A fitted model's guesses

P63mc AlN(11-20) on Fm-3m K2PbCl6(100) | ML-r2SCAN+rVV10 with HSE06 band edges | valence band offset (AlN relative to K₂PbCl₆) 1.05 eV
YFeSc₂O₆ in P6₃/mmc, (0001) slab | ML-r2SCAN+U | surface energy γ 1.29 J/m^2